Machine-learning estimates, not calculations

[surrogate HSE06] β-Si3N4, Zn substituting for Si as a nearest neighbour of the V_N defect: binding energy of the +2 complex = 3.1 eV
[estimated HSE06] C [Fd-3m], N on C's site next to O on C's site: binding energy (attraction positive) for N_C(+1) + O_C(0) → N_C–O_C(+1) = 2.51 eV
[ML-estimated HSE06] ZB GaAs, Re_Ga-Zr_Ga complex: complex binding energy with E_F at the conduction band's bottom = 0.4 eV
[estimated HSE06] baddeleyite-type HfO₂, complex formed by a vanadium interstitial and Hf-site Ba (remark: shallow levels aren't counted): double acceptor level (2-/-) above E_v = 4.5 eV
[ML-predicted HSE06] bulk hexagonal BN, C on B's site next to Lu on B's site: binding energy (positive if they attract) (C_B(-1) + Lu_B(-1) → C_B–Lu_B(-2)) = 1.17 eV
[surrogate HSE06] monoclinic ZrO2, Ba at a Zr site next to Ti substituting for Zr (remark: shallow levels aren't counted): ε(-2/-3) measured down from the conduction band edge = 0.83 eV
[surrogate HSE06] bixbyite Y2O3, I on interstitial sites [+3]: energy barrier for diffusion (excluding formation) = 1.91 eV
[ML-estimated HSE06] θ-Al2O3, C_i defect in the first coordination shell of Ga substituting for O: stabilization energy of the pair in Ga_O(-1) + C_i(-2) → Ga_O–C_i(-3) = 0.17 eV
[ML-estimated HSE06] alpha-Ge, O on the Ge sublattice immediately neighbouring one B atom in place of a host Ge atom: fixed-charge binding energy (q = 0) = 0.4 eV
[ML-HSE06] zinc-blende GaP, Se occupying one P site and substitutional Hf on the Ga site on neighbouring sites: binding energy (positive if they attract) (Fermi level at the conduction band's bottom) = 0.02 eV
[ML-estimated HSE06] 4H-SiC [P63mc], Al_Si-Fe_i complex: charge-neutral pair binding energy = 2.74 eV
[surrogate HSE06] wurtzite AlN, Te substituting for N in the first coordination shell of Si at a site normally held by Al: binding energy (Fermi level at the valence band's top) = -1.13 eV